Properties predicted by machine learning (not calculations):

When amorphous Ge–As–Se–S (26 at.% Ge, 27 at.% As, 40 at.% Se and 7 at.% S) is calculated with ML-r²SCAN (remark: a learned potential made the glass), the dielectric constant κ (static) is 12.

When Na3BiLi2O6 (C2/m) is calculated with ML-r²SCAN, the ΔHf is -1.5 eV atom⁻¹.

We ran ML-r²SCAN on the (203) surface plane of TiSi (Pnma, no. 62) and found that its work function φ is 4.1 eV.

When Ta-terminated Ta2N(0001) (ε-Fe2N type) covered by Bi(0001) is calculated with ML-r²SCAN+rVV10 (remark: this method failed a lab check), the ideal work of separation is 2.0 J m⁻².

We ran ML-r²SCAN on amorphous SiTaON (17.2 at.% Si, 14.6 at.% Ta, 62.7 at.% O and 5.5 at.% N) (remark: a learned potential made the glass) and found that its per-atom formation energy is -2.7 eV atom⁻¹.

When the (001) surface of Mn3O2S (C2/m) (from the bulk band edges) is calculated with ML-r²SCAN, the E_vac − E_VBM is 5.1 eV.

When Ho5Er5Sn4Pb4 (I4, no. 79) is calculated with ML-r²SCAN, the ΔHf is -0.8 eV atom⁻¹.

When B3 BeTe(110) with a cubic Mg2Si(110) overlayer is calculated with ML-r²SCAN+rVV10 with HSE06 band edges, the VBO (Mg2Si relative to BeTe) is 0.8 eV.